KTaₓNb₁₋ₓO₃ (x = 0.5)/NaSbO₃ heterojunction (substrate: La₀.₅Bi₀.₅Ga₀.₇₅In₀.₂₅O₃(001))
functional: an ML model of a dielectric-dependent hybrid+SOC
remark: this method failed a lab check
barrier height for electrons going from KTa₀.₅Nb₀.₅O₃ to NaSbO₃: -0.74 eV

β-Al1.5In0.5O3/β-Ga2O3 on β-Al0.5Ga1.5O3(001)
functional: an ML model of a dielectric-dependent hybrid+SOC
remark: this method failed a lab check
barrier height for electrons going from β-Al₁.₅In₀.₅O₃ to β-Ga₂O₃: -0.77 eV

β-(AlₓGa₁₋ₓ)₂O₃ (x = 0.125)/β-(InₓGa₁₋ₓ)₂O₃ (x = 0.25) heterojunction (substrate: β-Al₀.₇₅In₀.₅Ga₀.₇₅O₃(010))
functional: an ML model of a dielectric-dependent hybrid+SOC
remark: this method failed a lab check
barrier height for electrons going from β-Al₀.₂₅Ga₁.₇₅O₃ to β-In₀.₅Ga₁.₅O₃: -0.63 eV

PbTiO₃/KNbO₃ heterojunction (substrate: Ba₀.₅Pb₀.₅TiO₃(001))
functional: an ML model of a dielectric-dependent hybrid+SOC
remark: this method failed a lab check
barrier height for electrons going from PbTiO₃ to KNbO₃: -0.48 eV

NaSbO₃/NaₓAg₁₋ₓTaO₃ (x = 0.5) heterojunction (substrate: NaTa₀.₂₅Nb₀.₇₅O₃(001))
functional: an ML model of a dielectric-dependent hybrid+SOC
remark: this method failed a lab check
barrier height for electrons going from NaSbO₃ to Na₀.₅Ag₀.₅TaO₃: 1.29 eV

PbSnₓTi₁₋ₓO₃ (x = 0.75)/CaₓPb₁₋ₓHfO₃ (x = 0.5) heterojunction (substrate: SrTiO₃(001))
functional: an ML model of a dielectric-dependent hybrid+SOC
remark: this method failed a lab check
barrier height for electrons going from PbSn₀.₇₅Ti₀.₂₅O₃ to Ca₀.₅Pb₀.₅HfO₃: 1.51 eV

β-(InₓGa₁₋ₓ)₂O₃ (x = 0.25)/β-Al₀.₂₅In₀.₂₅Ga₁.₅O₃ heterojunction (substrate: β-Al₀.₇₅Ga₁.₂₅O₃(010))
functional: an ML model of a dielectric-dependent hybrid+SOC
remark: this method failed a lab check
barrier height for electrons going from β-In₀.₅Ga₁.₅O₃ to β-Al₀.₂₅In₀.₂₅Ga₁.₅O₃: 0.53 eV

LaAlO₃/KₓAg₁₋ₓTaO₃ (x = 0.5) heterojunction (substrate: PbTiO₃(001))
functional: an ML model of a dielectric-dependent hybrid+SOC
remark: this method failed a lab check
barrier height for electrons going from LaAlO₃ to K₀.₅Ag₀.₅TaO₃: -1.65 eV

LaGaₓSc₁₋ₓO₃ (x = 0.75)/LaScO₃ heterojunction (substrate: KTa₀.₅Sb₀.₅O₃(001))
functional: an ML model of a dielectric-dependent hybrid+SOC
remark: this method failed a lab check
barrier height for electrons going from LaGa₀.₇₅Sc₀.₂₅O₃ to LaScO₃: -0.18 eV

Ca₀.₅Pb₀.₅Zr₀.₅Hf₀.₅O₃/Sr₀.₅Pb₀.₅Zr₀.₇₅Ti₀.₂₅O₃ heterojunction (substrate: Sr₀.₅Pb₀.₅SnO₃(001))
functional: an ML model of a dielectric-dependent hybrid+SOC
remark: this method failed a lab check
barrier height for electrons going from Ca₀.₅Pb₀.₅Zr₀.₅Hf₀.₅O₃ to Sr₀.₅Pb₀.₅Zr₀.₇₅Ti₀.₂₅O₃: -1.20 eV

β-Al₁.₂₅In₀.₅Ga₀.₂₅O₃/β-AlₓIn₁₋ₓGaO₃ (x = 0.75) heterojunction (substrate: β-Al₁.₅In₀.₂₅Ga₀.₂₅O₃(001))
functional: an ML model of a dielectric-dependent hybrid+SOC
remark: this method failed a lab check
barrier height for electrons going from β-Al₁.₂₅In₀.₅Ga₀.₂₅O₃ to β-Al₀.₇₅In₀.₂₅GaO₃: 0.04 eV

Na₀.₅Ag₀.₅Ta₀.₅Nb₀.₅O₃/BaₓSr₁₋ₓGeO₃ (x = 0.5) heterojunction (substrate: AgNbO₃(001))
functional: an ML model of a dielectric-dependent hybrid+SOC
remark: this method failed a lab check
barrier height for electrons going from Na₀.₅Ag₀.₅Ta₀.₅Nb₀.₅O₃ to Ba₀.₅Sr₀.₅GeO₃: -1.71 eV

La0.5Bi0.5Sc0.25Lu0.75O3/Ba0.5Ca0.5Zr0.25Hf0.75O3 on SrZr0.75Sn0.25O3(001)
functional: an ML model of a dielectric-dependent hybrid+SOC
remark: this method failed a lab check
barrier height for electrons going from La₀.₅Bi₀.₅Sc₀.₂₅Lu₀.₇₅O₃ to Ba₀.₅Ca₀.₅Zr₀.₂₅Hf₀.₇₅O₃: 0.71 eV

Y₀.₅Bi₀.₅Al₀.₂₅In₀.₇₅O₃/PbTiO₃ heterojunction (substrate: SrHf₀.₅Sn₀.₅O₃(001))
functional: an ML model of a dielectric-dependent hybrid+SOC
remark: this method failed a lab check
barrier height for electrons going from Y₀.₅Bi₀.₅Al₀.₂₅In₀.₇₅O₃ to PbTiO₃: -1.40 eV

PbHfₓSn₁₋ₓO₃ (x = 0.25)/SrHfO₃ heterojunction (substrate: LaInO₃(001))
functional: an ML model of a dielectric-dependent hybrid+SOC
remark: this method failed a lab check
barrier height for electrons going from PbHf₀.₂₅Sn₀.₇₅O₃ to SrHfO₃: 1.99 eV

Sr₀.₅Pb₀.₅Zr₀.₇₅Hf₀.₂₅O₃/AgNbO₃ heterojunction (substrate: BaSnO₃(001))
functional: an ML model of a dielectric-dependent hybrid+SOC
remark: this method failed a lab check
barrier height for electrons going from Sr₀.₅Pb₀.₅Zr₀.₇₅Hf₀.₂₅O₃ to AgNbO₃: -2.15 eV

LaGaₓSc₁₋ₓO₃ (x = 0.25)/SrₓPb₁₋ₓHfO₃ (x = 0.5) heterojunction (substrate: PrScO₃(001))
functional: an ML model of a dielectric-dependent hybrid+SOC
remark: this method failed a lab check
barrier height for electrons going from LaGa₀.₂₅Sc₀.₇₅O₃ to Sr₀.₅Pb₀.₅HfO₃: -1.54 eV

β-Al₁.₂₅In₀.₅Ga₀.₂₅O₃/β-Ga₂O₃ heterojunction (substrate: β-Al₀.₅In₀.₂₅Ga₁.₂₅O₃(2̄01))
functional: an ML model of a dielectric-dependent hybrid+SOC
remark: this method failed a lab check
barrier height for electrons going from β-Al₁.₂₅In₀.₅Ga₀.₂₅O₃ to β-Ga₂O₃: -0.67 eV

KTaₓSb₁₋ₓO₃ (x = 0.5)/BiScO₃ heterojunction (substrate: GdScO₃(001))
functional: an ML model of a dielectric-dependent hybrid+SOC
remark: this method failed a lab check
barrier height for electrons going from KTa₀.₅Sb₀.₅O₃ to BiScO₃: -0.25 eV

SrₓPb₁₋ₓHfO₃ (x = 0.5)/K₀.₅Na₀.₅Ta₀.₅Nb₀.₅O₃ heterojunction (substrate: SrTiO₃(001))
functional: an ML model of a dielectric-dependent hybrid+SOC
remark: this method failed a lab check
barrier height for electrons going from Sr₀.₅Pb₀.₅HfO₃ to K₀.₅Na₀.₅Ta₀.₅Nb₀.₅O₃: -1.42 eV

β-Al₀.₅In₀.₂₅Ga₁.₂₅O₃/β-(AlₓGa₁₋ₓ)₂O₃ (x = 0.625) heterojunction (substrate: β-Al₀.₅In₀.₅GaO₃(010))
functional: an ML model of a dielectric-dependent hybrid+SOC
remark: this method failed a lab check
barrier height for electrons going from β-Al₀.₅In₀.₂₅Ga₁.₂₅O₃ to β-Al₁.₂₅Ga₀.₇₅O₃: 0.94 eV

LaAlₓIn₁₋ₓO₃ (x = 0.25)/PbHfₓSn₁₋ₓO₃ (x = 0.25) heterojunction (substrate: K₀.₅Ag₀.₅TaO₃(001))
functional: an ML model of a dielectric-dependent hybrid+SOC
remark: this method failed a lab check
barrier height for electrons going from LaAl₀.₂₅In₀.₇₅O₃ to PbHf₀.₂₅Sn₀.₇₅O₃: -1.67 eV

PbSnO₃/SrTiO₃ heterojunction (substrate: CaTiO₃(001))
functional: an ML model of a dielectric-dependent hybrid+SOC
remark: this method failed a lab check
barrier height for electrons going from PbSnO₃ to SrTiO₃: -0.12 eV

Ba₀.₅Pb₀.₅Hf₀.₅Ti₀.₅O₃/LaAlₓSc₁₋ₓO₃ (x = 0.25) heterojunction (substrate: Ba₀.₅Pb₀.₅Hf₀.₅Ti₀.₅O₃(001))
functional: an ML model of a dielectric-dependent hybrid+SOC
remark: this method failed a lab check
barrier height for electrons going from Ba₀.₅Pb₀.₅Hf₀.₅Ti₀.₅O₃ to LaAl₀.₂₅Sc₀.₇₅O₃: 2.14 eV